Approximate values: calculated results with some random noise added.

For Sn migration by the vacancy mechanism in Mo (Im-3m, bcc, on Mo's site, paired with a vacancy of Mo), the approximate r2SCAN energy barrier for three-dimensional migration is 2.10 eV.
Our approximate HSE06 estimate of the energy barrier for three-dimensional migration for migration of the manganese interstitial in zinc blende GaSb (+2 charge state, unpaired electrons: 5) is 0.25 eV.
The table lists the approximate r2SCAN energy barrier for migration along [1 0 0] for migration of the molybdenum interstitial in rutile SnO2 (+3 charge state, unpaired electrons: 3) (remark: At the lowest form or the saddle a carrier is only weakly bound, and spreads over much of the supercell; If the spin changes on the way, to 1 unpaired electrons, the barrier in r2SCAN could be as low as 1.38 eV; If the spin changes on the way, to 1 unpaired electrons, the barrier in HSE06 could be as low as 1.51 eV) as 1.52 eV.
Checked the approximate r2SCAN energy barrier for three-dimensional migration for v_Ta-mediated In_Ta diffusion in rock salt TaC and got about 5.4 eV.
In the case of v_Hf-mediated In_Hf diffusion in polar orthorhombic HfO2 (-5 charge state) (remark: The guest and the vacancy have formal charges of one sign, so they may repel, and be kept together only by the definition; The r2SCAN search in 96 sites also met a path whose top is at only about 2.2 eV), the migration energy in the (0 1 0) plane from approximate r2SCAN is 3.28 eV.
Note on migration of the boron interstitial in fcc Ag: energy barrier for three-dimensional migration with approximate r2SCAN is about 1.18 eV.
For migration of the tungsten interstitial in tetragonal SnO (+3 charge state, unpaired electrons: 1) (remark: r2SCAN's barrier changed by +0.41 eV from the smaller supercell to the larger, so it may not be converged in the cell's size), approximate r2SCAN gives the migration energy in the (0 0 1) plane as about 2.3 eV.
In the case of migration of the palladium interstitial in bixbyite Sc2O3 (+2 charge state, unpaired electrons: 2) (remark: If the spin changes on the way, to 0 unpaired electrons, the barrier in r2SCAN could be as low as 1.37 eV; If the spin changes on the way, to 0 unpaired electrons, the barrier in HSE06 could be as low as 1.28 eV), the energy barrier for three-dimensional migration from approximate r2SCAN is 2.38 eV.
The energy barrier for migration along [0 0 1] obtained with approximate HSE06 for migration of the tin interstitial in β-Ga2O3 (+4 charge state) (remark: r2SCAN's barrier changed by +0.36 eV from the smaller supercell to the larger, so it may not be converged in the cell's size; In r2SCAN a form with the displaced host atom further from the guest, or the host further rearranged, lies up to 0.5 eV below the lowest compact form) is 1.6 eV.
With approximate r2SCAN, the energy barrier for three-dimensional migration for v_P-mediated N_P diffusion in zinc blende InP (+1 charge state) is 2.5 eV.
Q: What is the approximate r2SCAN migration energy in the (0 0 1) plane for v_Si-mediated P_Si diffusion in 4H-SiC (+1 charge state) (remark: The program warned of excitonic_instability at the lowest form or on the highest hop, so an electronic state may not be the lowest; At the highest saddle the closed shell isn't the lowest electronic state; If the spin changes on the way, to 2 unpaired electrons, the barrier in r2SCAN could be as low as 5.53 eV; If the spin changes on the way, to 2 unpaired electrons, the barrier in HSE06 could be as low as 6.24 eV)? A: about 6.47 eV.
The energy barrier for three-dimensional migration for migration of the sulfur interstitial in bixbyite Sc2O3 (+2 charge state), according to approximate r2SCAN, is about 1.09 eV.
Estimated E_m (along [1 1 1] and possibly other directions) for v_O-mediated C_O diffusion in bixbyite In2O3 (neutral) (remark: r2SCAN's barrier changed by -0.36 eV from the smaller supercell to the larger, so it may not be converged in the cell's size) (approximate r2SCAN): 1.94 eV.
In the approximate HSE06 description of migration of the germanium interstitial in ordered crystalline InGaZnO4 (+4 charge state) (remark: In r2SCAN a form with the displaced host atom further from the guest, or the host further rearranged, lies up to 0.9 eV below the lowest compact form), the energy barrier for migration along [0 1 0] is 1.44 eV.
The energy barrier for three-dimensional migration for migration of the ruthenium interstitial in tetragonal SrTiO3 (+4 charge state, unpaired electrons: 2) (remark: The search reached its limit of time before it had tried every likely hop, so a lower path is likelier than usual; The test that the top is a first-order saddle didn't settle), according to approximate HSE06, is about 0.74 eV.
Within approximate r2SCAN, the energy barrier for three-dimensional migration for v_Al-mediated W_Al diffusion in fcc Al comes to 2.4 eV.
Within approximate r2SCAN, the migration energy in the (0 0 1) plane for migration of the palladium interstitial in rhombohedral YOF (+2 charge state) (remark: In r2SCAN the search met a form with two or more host atoms on other elements' sites, 2.6 eV under the path's top; The r2SCAN search in 96 sites also met a path whose top is at only about 2.2 eV) comes to 2.8 eV.
